Predictions of a model fitted to DFT for materials that may not exist:

[ML-r2SCAN with HSE06's shift] amorphous C59Hf41 oxide (remark: a learned potential made the glass; this method failed a lab check): predicted optical band gap (Tauc) = 5.74 eV
[ML-r2SCAN with HSE06's shift] amorphous Cu36Lu36Si28 oxide (remark: a learned potential made the glass; this method failed a lab check): predicted optical band gap (Tauc) = 4.19 eV